| Crystal | Space group | Theory | Result |
|---|---|---|---|
| Y6Sr2NiRh | Fm-3m, no. 225 | ML-r²SCAN | plasma frequency 2.26 eV |
| Sr4Ga8Pt20Rh3 | Pca2_1, no. 29 | ML-r²SCAN | plasma frequency 2.43 eV |
| Co2LuSi | P4/mmm | ML-r²SCAN | plasma frequency 4.07 eV |
| LaZr6As4 | Cmcm, no. 63 | ML-r²SCAN | plasma frequency 2.29 eV |
| ordered Mg0.5Zn0.5V4Ru5 | R-3m, no. 166 | ML-r²SCAN | plasma frequency 3.15 eV |
| MnAl | Pm-3m, no. 221 | ML-r²SCAN | plasma frequency 5.44 eV |
| BaCuZn2 | R3m, no. 160 | ML-r²SCAN | plasma frequency 5.01 eV |
| CoIr5Te8 | F-43m, no. 216 | ML-r²SCAN | plasma frequency 2.03 eV |
| ScPt4Zn3 | P4/mmm, no. 123 | ML-r²SCAN | plasma frequency 5.62 eV |
| Ta3WNi4B4 | Pmm2 | ML-r²SCAN | plasma frequency 2.88 eV |
| TiNiBe4 | F-43m, no. 216 | ML-r²SCAN | plasma frequency 2.90 eV |
| SrLa5ScSb5 | P3, no. 143 | ML-r2SCAN+rVV10 | plasma frequency 1.72 eV |
| TaBe12 | I4/mmm, no. 139 | ML-r²SCAN | plasma frequency 4.83 eV |
| MgRh6Al5 | Immm | ML-r²SCAN | plasma frequency 4.61 eV |
| Ba8MgAg2 | Cm, no. 8 | ML-r²SCAN | plasma frequency 1.16 eV |
| Mg2Al2FeMoPd9Pt9 | P4/mmm, no. 123 | ML-r2SCAN, from the Fermi surface | mean plasma frequency 3.52 eV |
| SbInSn | P2_1/c, no. 14 | ML-r²SCAN | plasma frequency 4.57 eV |
| Sc4ZnCu3 | Cmcm, no. 63 | ML-r²SCAN | plasma frequency 4.03 eV |
| Hf4Ti12In7Au | I4/mmm, no. 139 | ML-r²SCAN | plasma frequency 1.87 eV |
| V5Ge | C2/m, no. 12 | ML-r²SCAN | plasma frequency 3.03 eV |
| La4Ge2Te | I-42d, no. 122 | ML-r2SCAN+rVV10 | plasma frequency 1.61 eV |
| Ti8MoGa2 | Immm | ML-r²SCAN | plasma frequency 1.88 eV |
| NiCuZnGa | F-43m, no. 216 | ML-r²SCAN | plasma frequency 8.21 eV |
| Ti4GaSn | P-6m2, no. 187 | ML-r²SCAN | plasma frequency 2.35 eV |